Y₃Sb₅O₁₂ in No. 217 (300 K) was studied in ML-r2SCAN, where its lattice thermal conductivity equals 1.53 W/m·K.

Sr3MnON2 in P31 (at 300 K) was studied in ML-r2SCAN, where its lattice thermal conductivity equals 2.82 W/m·K.

Within ML-r²SCAN+U, LaTlO₃ in No. 167 (300 K) is found to have a lattice thermal conductivity of 1.96 W/m·K.

K₂GeAs₂O₆ in No. 147 (300 K) was studied in ML-r²SCAN+rVV10, where its lattice thermal conductivity equals 3.8 W/m·K.

Within ML-r2SCAN, La₃SbO₇ in No. 63 (300 K) is found to have a lattice thermal conductivity of 2.66 W/m·K.

Within ML-r2SCAN, BaBiO(SbO₄) in No. 2 (300 K) is found to have a lattice thermal conductivity of 2.40 W/m·K.

Ba₂ZrO₄ in No. 139 (300 K) was studied in ML-r2SCAN, where its lattice thermal conductivity equals 3.6 W/m·K.

Within ML-r2SCAN, Pb3Ge2H2O5 in Immm (at 300 K) is found to have a lattice thermal conductivity of 1.27 W/m·K.